Machine-learning estimates, not calculations

Formula & Functional & Remark & Ideal work of separation [J m⁻²] \\
\hline
Fd-3m Fe3O4(110) on P4/mbm V3B2(201) & ML-predicted r2SCAN+rVV10 & - & 3.45 \\
P63/mmc Ru(10-10) on P63/mmc Cd(10-10) & ML-predicted r2SCAN+rVV10 & - & 3.18 \\
P63/mmc Ti(10-10) on I41/amd TbPO4(110) & ML-predicted r2SCAN+rVV10 & this method failed a lab check: work of separation & 2.19 \\
Fm-3m ZrN(100) on Fm-3m Rh(111) & ML-predicted r2SCAN+rVV10 & - & 3.59 \\
cubic TmAu (110)/monoclinic NbSe$_{3}$ (001) interface & ML-predicted r2SCAN+rVV10 & - & 2.14 \\
cubic LaPd$_{3}$ (100)/rock-salt NiO (100) interface & ML-predicted r2SCAN+rVV10 & this method failed a lab check: work of separation & 1.69 \\
monoclinic Sr$_{2}$Ru$_{3}$O$_{10}$ (10$\bar{1}$)/tetragonal TaAs (001) interface & ML-predicted r2SCAN+rVV10 & - & 5.46 \\
bcc W (110)/tetragonal MgH$_{2}$ (100) interface & ML-predicted r2SCAN+rVV10 & this method failed a lab check: work of separation & 2.42 \\